{"compound": "non-crystalline GeTeS (atomic ratio Ge:Te:S = 34:51:15)", "method": "ML-r2SCAN with HSE06's shift", "remark": "a learned potential made the glass; this method failed a lab check", "predicted optical band gap (Tauc) [eV]": 0.61}
{"compound": "non-crystalline Ta–Ti–Sc–La–O (16.8 at.% Ta, 7.9 at.% Ti, 4.8 at.% Sc, 2.2 at.% La and 68.3 at.% O)", "method": "ML-r2SCAN with HSE06's shift", "remark": "a learned potential made the glass; this method failed a lab check", "predicted optical band gap (Tauc) [eV]": 4.42}
{"compound": "non-crystalline Hf–Al–O–N (23.6 at.% Hf, 13.9 at.% Al, 51.2 at.% O and 11.2 at.% N)", "method": "ML-r2SCAN with HSE06's shift", "remark": "a learned potential made the glass; this method failed a lab check", "predicted optical band gap (Tauc) [eV]": 4.24}
{"compound": "non-crystalline B–Al–Si–W–O (18.6 at.% B, 12.5 at.% Al, 4.9 at.% Si, 1.9 at.% W and 62.1 at.% O)", "method": "ML-r2SCAN with HSE06's shift", "remark": "a learned potential made the glass; this method failed a lab check", "predicted optical band gap (Tauc) [eV]": 5.29}
{"compound": "amorphous Sn39Al39W22 oxide", "method": "ML-r2SCAN with HSE06's shift", "remark": "a learned potential made the glass; this method failed a lab check", "predicted optical band gap (Tauc) [eV]": 3.93}
{"compound": "non-crystalline YTeSe (atomic ratio Y:Te:Se = 18:72:10)", "method": "ML-r2SCAN with HSE06's shift", "remark": "a learned potential made the glass; this method failed a lab check", "predicted optical band gap (Tauc) [eV]": 0.85}
{"compound": "non-crystalline ScZrSi (atomic ratio Sc:Zr:Si = 27:23:50)", "method": "ML-r2SCAN with HSE06's shift", "remark": "a learned potential made the glass; this method failed a lab check", "predicted optical band gap (Tauc) [eV]": 2.82}
{"compound": "non-crystalline Ti–Li–Hf–O (26 at.% Ti, 6.6 at.% Li, 4 at.% Hf and 63.4 at.% O)", "method": "ML-r2SCAN with HSE06's shift", "remark": "a learned potential made the glass; this method failed a lab check", "predicted optical band gap (Tauc) [eV]": 4.12}
{"compound": "amorphous Ga36Si32In16Sn16 oxide", "method": "ML-r2SCAN with HSE06's shift", "remark": "a learned potential made the glass; this method failed a lab check", "predicted optical band gap (Tauc) [eV]": 3.49}
{"compound": "amorphous Zr88Ba12 oxide", "method": "ML-r2SCAN with HSE06's shift", "remark": "a learned potential made the glass; this method failed a lab check", "predicted optical band gap (Tauc) [eV]": 5.16}
{"compound": "amorphous Zr36Hf27Al26Mg11 oxynitride with 28% N", "method": "ML-r2SCAN with HSE06's shift", "remark": "a learned potential made the glass; this method failed a lab check", "predicted optical band gap (Tauc) [eV]": 3.72}
{"compound": "amorphous La51Se40Ge9 oxide", "method": "ML-r2SCAN with HSE06's shift", "remark": "a learned potential made the glass; this method failed a lab check", "predicted optical band gap (Tauc) [eV]": 4.81}
{"compound": "non-crystalline Si–Al–La–O–N (16.9 at.% Si, 15.3 at.% Al, 10.2 at.% La, 28.8 at.% O and 28.8 at.% N)", "method": "ML-r2SCAN with HSE06's shift", "remark": "a learned potential made the glass; this method failed a lab check", "predicted optical band gap (Tauc) [eV]": 4.38}
{"compound": "non-crystalline Hf–Al–Y–Sc–O–N (17.1 at.% Hf, 12.4 at.% Al, 7.3 at.% Y, 6 at.% Sc, 25.7 at.% O and 31.4 at.% N)", "method": "ML-r2SCAN with HSE06's shift", "remark": "a learned potential made the glass; this method failed a lab check", "predicted optical band gap (Tauc) [eV]": 3.43}
{"compound": "non-crystalline Hf–Te–Si–Zr–O (19.7 at.% Hf, 6.7 at.% Te, 4 at.% Si, 3 at.% Zr and 66.7 at.% O)", "method": "ML-r2SCAN with HSE06's shift", "remark": "a learned potential made the glass; this method failed a lab check", "predicted optical band gap (Tauc) [eV]": 4.35}
{"compound": "non-crystalline Ta–La–Si–Ti–O (14.7 at.% Ta, 6.4 at.% La, 5.8 at.% Si, 5.1 at.% Ti and 68.1 at.% O)", "method": "ML-r2SCAN with HSE06's shift", "remark": "a learned potential made the glass; this method failed a lab check", "predicted optical band gap (Tauc) [eV]": 4.54}
{"compound": "non-crystalline Si–B–Al–O–N (34.2 at.% Si, 5.1 at.% B, 3 at.% Al, 12.1 at.% O and 45.6 at.% N)", "method": "ML-r2SCAN with HSE06's shift", "remark": "a learned potential made the glass; this method failed a lab check", "predicted optical band gap (Tauc) [eV]": 4.64}
{"compound": "non-crystalline Nb–Zr–La–O–N (20.2 at.% Nb, 9.3 at.% Zr, 2.6 at.% La, 57.7 at.% O and 10.2 at.% N)", "method": "ML-r2SCAN with HSE06's shift", "remark": "a learned potential made the glass; this method failed a lab check", "predicted optical band gap (Tauc) [eV]": 3.59}
{"compound": "non-crystalline SnSiSe (atomic ratio Sn:Si:Se = 31:16:53)", "method": "ML-r2SCAN with HSE06's shift", "remark": "a learned potential made the glass; this method failed a lab check", "predicted optical band gap (Tauc) [eV]": 1.18}
{"compound": "non-crystalline Zr–P–O (29.5 at.% Zr, 3.3 at.% P and 67.2 at.% O)", "method": "ML-r2SCAN with HSE06's shift", "remark": "a learned potential made the glass; this method failed a lab check", "predicted optical band gap (Tauc) [eV]": 5.12}
{"compound": "non-crystalline ZrAsTe (atomic ratio Zr:As:Te = 15:35:50)", "method": "ML-r2SCAN with HSE06's shift", "remark": "a learned potential made the glass; this method failed a lab check", "predicted optical band gap (Tauc) [eV]": 0.87}
{"compound": "amorphous Co21Te66S13", "method": "ML-r2SCAN with HSE06's shift", "remark": "a learned potential made the glass; this method failed a lab check", "predicted optical band gap (Tauc) [eV]": 0.90}
{"compound": "non-crystalline B–Si–Al–O (18.3 at.% B, 16.5 at.% Si, 1.8 at.% Al and 63.3 at.% O)", "method": "ML-r2SCAN with HSE06's shift", "remark": "a learned potential made the glass; this method failed a lab check", "predicted optical band gap (Tauc) [eV]": 8.04}
{"compound": "non-crystalline Al–Bi–Ta–O (22.9 at.% Al, 12.8 at.% Bi, 3.1 at.% Ta and 61.2 at.% O)", "method": "ML-r2SCAN with HSE06's shift", "remark": "a learned potential made the glass; this method failed a lab check", "predicted optical band gap (Tauc) [eV]": 3.98}